Predictions of a model fitted to DFT for possibly hypothetical materials (not first-principles results).

With ML-r2SCAN shifted to the HSE06 gap, we obtain for K₄Ge₂O₁₉B₈H₂ in C2/c an E_onset (direct absorption, α = 10/μm) of 7.81 eV.
Calculations on La2Cr3O12 in C2/c with ML-r2SCAN shifted to the HSE06 gap yield an E_onset (direct absorption, α = 10/μm) of 4.03 eV.
With ML-r2SCAN+rVV10 shifted to the HSE06 gap, we obtain for Na2YBiS4 in P2/m an E_onset (direct absorption, α = 10/μm) of 3.52 eV.
Calculations on Cd₂PCl in I-42d with ML-r2SCAN+rVV10 shifted to the HSE06 gap yield an E_onset (direct absorption, α = 10/μm) of 3.17 eV.
With ML-r2SCAN shifted to the HSE06 gap, we obtain for YS₃H₃ in P6₃/m an E_onset (direct absorption, α = 10/μm) of 4.28 eV.
Calculations on ZnSr₂As₂ in Ibam with ML-r2SCAN+rVV10 shifted to the HSE06 gap yield an E_onset (direct absorption, α = 10/μm) of 2.31 eV.
Calculations on LuPS₄ (lutetium thiophosphate) in P2₁/c with ML-r2SCAN+rVV10 shifted to the HSE06 gap yield an E_onset (direct absorption, α = 10/μm) of 4.09 eV.
Calculations on Gd₂Si₃O₉ in P6₃/mcm with ML-r2SCAN shifted to the HSE06 gap yield an E_onset (direct absorption, α = 10/μm) of 7.57 eV.
With ML-r2SCAN+rVV10 shifted to the HSE06 gap, we obtain for GaBi₂Se₄Br in C2/m an E_onset (direct absorption, α = 10/μm) of 2.53 eV.
With ML-r2SCAN+U shifted to the HSE06 gap, we obtain for PdTiLi₂Br₁₀ in R-3 an E_onset (direct absorption, α = 10/μm) of 1.96 eV.
Calculations on C4H12N12Na2O6 in P21212 with ML-r2SCAN+rVV10 shifted to the HSE06 gap yield an E_onset (direct absorption, α = 10/μm) of 4.73 eV.
Calculations on ScSrH₅ in C2/c with ML-r2SCAN shifted to the HSE06 gap yield an E_onset (direct absorption, α = 10/μm) of 3.79 eV.
Calculations on S₁₆H₁₈N₂ in P-1 with ML-r2SCAN+rVV10 shifted to the HSE06 gap yield an E_onset (direct absorption, α = 10/μm) of 4.06 eV.
With ML-r2SCAN+rVV10 shifted to the HSE06 gap, we obtain for Ru₂OTe₄Br₁₀ in P-1 an E_onset (direct absorption, α = 10/μm) of 2.02 eV.
With ML-r2SCAN+U shifted to the HSE06 gap, we obtain for MgMnZnCuNiF12 in P-31c an E_onset (direct absorption, α = 10/μm) of 3.79 eV.
Calculations on SrSnAs₂O₈ in C2/m with ML-r2SCAN shifted to the HSE06 gap yield an E_onset (direct absorption, α = 10/μm) of 5.99 eV.